Ni6Ag2Pd6Rh3Au (space group #123) by ML-DFT-r2SCAN -> dielectric loss factor ε″ at 633 nm wavelength 20.8
PtAuZn4 (space group C2/m) by ML-DFT-r2SCAN -> dielectric loss factor ε″ at 633 nm wavelength 12.6
TaVMo3 intermetallic (space group #63) by ML-DFT-r2SCAN -> dielectric loss factor ε″ at 633 nm wavelength 27.4
Y2Pd3In5 intermetallic (space group #72) by ML-DFT-r2SCAN -> dielectric loss factor ε″ at 633 nm wavelength 15.8
lanthanum cobalt boride La2Co7B3 (space group #191) by ML-DFT-r2SCAN -> dielectric loss factor ε″ at 633 nm wavelength 23.8
Ge5Bi (space group #12) by ML-DFT-r2SCAN -> dielectric loss factor ε″ at 633 nm wavelength 20.6
La6PtIr (space group C2/m) by ML-r2SCAN+rVV10 -> dielectric loss factor ε″ at 633 nm wavelength 17.4
potassium iridium platinum silicide KIrPtSi2 (space group #119) by ML-DFT-r2SCAN -> dielectric loss factor ε″ at 633 nm wavelength 12.8
silver indium selenide (space group #156) by ML-r2SCAN+rVV10 -> dielectric loss factor ε″ at 633 nm wavelength 2.0
niobium vanadium carbide NbV4C2 (space group #12) by ML-DFT-r2SCAN -> dielectric loss factor ε″ at 633 nm wavelength 25.1
DyFeCo3Ga intermetallic (space group #10) by ML-DFT-r2SCAN -> dielectric loss factor ε″ at 633 nm wavelength 21.4
Ga6Mg2CO (space group #225) by ML-DFT-r2SCAN -> dielectric loss factor ε″ at 633 nm wavelength 25.3
Mg3Ag2Bi3Pd13 (space group P4mm) by ML-DFT-r2SCAN -> dielectric loss factor ε″ at 633 nm wavelength 19.5
Ni4PdAu intermetallic (space group #216) by ML-DFT-r2SCAN -> dielectric loss factor ε″ at 633 nm wavelength 20.4
Ga20Si3RhW8 (space group R-3m) by ML-DFT-r2SCAN -> dielectric loss factor ε″ at 633 nm wavelength 20.5
Al7CoAgAu4 intermetallic (space group #123) by ML-DFT-r2SCAN -> dielectric loss factor ε″ at 633 nm wavelength 22.4